orthorhombic Ta$_{3}$N$_{5}$ (110) on top of hexagonal TlInS$_{2}$ (0001) | ML-r²SCAN+rVV10 with HSE06 band edges | valence band offset (Ta$_{3}$N$_{5}$ relative to TlInS$_{2}$) -1.34 eV